A fitted model's guesses for real and hypothetical materials (not simulated directly)

With ML-HSE06 + SOC, we obtain for the InₓAl₁₋ₓAs (x = 0.875)–InP heterointerface (substrate: InAs(001)) (remark: this method failed a lab check) a valence-band edge of In₀.₈₇₅Al₀.₁₂₅As above that of InP of 0.20 eV.

With ML-HSE06 + SOC, we obtain for the AlAs₁₋ₓSbₓ (x = 0.25)–In₀.₂₅Al₀.₇₅As₀.₃₇₅Sb₀.₆₂₅ heterointerface (substrate: MgSe₀.₁₈₇₅Te₀.₈₁₂₅(110)) (remark: this method failed a lab check) a valence-band edge of AlAs₀.₇₅Sb₀.₂₅ above that of In₀.₂₅Al₀.₇₅As₀.₃₇₅Sb₀.₆₂₅ of -0.18 eV.

Calculations on In0.1875Al0.8125P/MgS on GaAs(110) with ML-HSE06 + SOC (remark: this method failed a lab check) yield a valence-band edge of In₀.₁₈₇₅Al₀.₈₁₂₅P above that of MgS of 1.99 eV.

With ML-HSE06 + SOC, we obtain for the GaP₁₋ₓSbₓ (x = 0.625)–InP heterointerface (substrate: Zn₀.₃₇₅Cd₀.₆₂₅Se(001)) (remark: this method failed a lab check) a valence-band edge of GaP₀.₃₇₅Sb₀.₆₂₅ above that of InP of 0.83 eV.